These calculated values have been blurred a little, so none is exact

* beta-Ga2O3 (C2/m), Fe on Ga's site next to Ge on Ga's site: approximate HSE06 binding energy Eb (energy cost of separating the pair) for (Fe_Ga-Ge_Ga)^{×} from Fe_Ga′ + Ge_Ga^{•} 0.2 eV
* alpha-quartz silicon dioxide (P3_221, No. 154), O vacancy paired with an O vacancy: approximate HSE06 binding energy Eb (energy cost of separating the pair) for (V_O-V_O)′ from V_O′ + V_O^{×} 0.52 eV